Estimated by a model fitted to DFT

ML-r2SCAN+rVV10 run on L12 NbRh₃(100)/MAX-phase Zr₂InN(0001) interface finished: interface separation energy = 5.55 J/m2
ML-r2SCAN+rVV10 run on I4/mmm La2BiO2(103) on Fm-3m NbC(100) finished: interface separation energy = 1.21 J/m2
ML-r2SCAN+rVV10 run on rhombohedral PtTe(0001)/orthorhombic TiGe₂(010) interface finished: interface separation energy = 0.84 J/m2
ML-r2SCAN+rVV10 run on cubic Sc₃InN(110)/CsCl-type ThTe(110) interface finished: interface separation energy = 1.4 J/m2
ML-r2SCAN+rVV10 run on C49 ZrSi₂(021)/hcp Lu(101̄0) interface finished: interface separation energy = 3.47 J/m2
ML-r2SCAN+rVV10 run on hexagonal AlB₂(101̄1)/orthorhombic CaZrO₃(001) interface (remark: this method failed a lab check: work of separation) finished: interface separation energy = 1.38 J/m2
ML-r2SCAN+rVV10 run on tetragonal WSi₂(110)/cubic RbF(100) interface (remark: this method failed a lab check: work of separation) finished: interface separation energy = 0.75 J/m2
ML-r2SCAN+rVV10 run on TiB(101) (FeB structure)–CoAl(110) interface (remark: this method has passed no lab check, and failed one on pairs that react) finished: work of interfacial separation per unit area = 3.44 J/m2
ML-r2SCAN+rVV10 run on TiSi₂(001) (Cmcm)/orthorhombic Bi₂TeO₆(110) interface (remark: this method failed a lab check: work of separation) finished: interface separation energy = 2.48 J/m2
ML-r2SCAN+rVV10 run on P6/mmm HfB2(10-11) on C2/m Ga2O3(100) (remark: this method failed a lab check: work of separation) finished: interface separation energy = 1.18 J/m2
ML-r2SCAN+rVV10 run on hexagonal NbSe₂(0001)/columbite CaNb₂O₆(100) interface (remark: this method failed a lab check: work of separation) finished: interface separation energy = 0.54 J/m2
ML-r2SCAN+rVV10 run on tetragonal CuGaSe₂(110)/cubic SiGe(110) interface finished: interface separation energy = 1.86 J/m2